Estimates, from a fitted model

For each compound: ML-estimated indentation hardness [GPa]; ML-estimated bulk modulus K [GPa]; ML-estimated atomic volume [Å³]; ML-estimated ΔH_f [eV/atom]
Y₂Pt₁₇ is 2.4 230 16.2 -0.39
Ta₀.₄₇Ni₀.₅₃B₂ is 24 270 8.4 -0.47
B₁.₁Fe₀.₀₆Rh₀.₉₄ is 16 280 9.9 -0.39
Mn2.66Rh5B1.94Si0.06 is 6.1 210 12.2 -0.43
V0.8Ta0.2B2 is 25 270 8.1 -0.68
I2O7 is 3.0 28 14.4 -0.14
AuSbSc is 3.6 90 22 -0.76
Ti₀.₄₃Al₀.₅₇C is 16 200 10.3 -0.49
Fe₃Au is 3.2 130 13.7 0.08
DyGaGe is 3.3 80 20 -0.70
FeCoNiAu is 2.0 170 12.8 -0.01
Fe₁.₉₄₉₇La₀.₀₆₀₃Mn₀.₀₃Mo₂.₉₈O₈ is 6.4 140 11.2 -1.89
V₂O (Pn3̄m, No. 224) is 9 220 10.8 -1.44
CaRh₃ is 2.7 150 16.5 -0.27
LuAlCu₂ is 4.7 110 16.0 -0.40
Fe₂PbW is 4.9 130 15.3 0.23